Estimated by a model fitted to DFT

* tetragonal ZrSiO4 (space group I41/amd, tetragonal), N at the O position paired with interstitial Cu: ML-predicted HSE06 E_b (N_O^× + Cu_i^• ⇌ (N_O-Cu_i)^•, positive if bound) 1.37 eV
* monoclinic Ga2O3, Ga self-interstitial paired with interstitial Li: ML-estimated HSE06 E_b (Fermi level at the host's own trapped hole's level, positive if bound) -0.84 eV
* cubic In2O3, B at the In position paired with Na at the In position: ML-predicted HSE06 E_b (Fermi energy at mid-gap, positive if bound) 0.64 eV
* tungstenite (WS2) (space group P63/mmc, hexagonal), As at the S position paired with La at the W position: surrogate HSE06 E_b (As_S′ + La_W′ ⇌ (As_S-La_W)′′, positive if bound) -0.58 eV
* α-quartz SiO2 (space group P3221, trigonal), Cd at the Si position paired with S at the O position: ML-predicted HSE06 (remark: shallow levels aren't counted) (−1/0) acceptor level above the valence band 3.38 eV
* 3C-SiC, vacancy-assisted diffusion of substitutional K on Si sites, charge state +1: surrogate r²SCAN migration barrier 4.75 eV
* monoclinic HfO2, N at the O position paired with interstitial Mn: ML-estimated HSE06 (remark: shallow levels aren't counted) (0/+1) donor level below the conduction band 2.57 eV
* zinc-blende BN, diffusion of interstitial Co, charge state +1: surrogate r²SCAN migration barrier 1.22 eV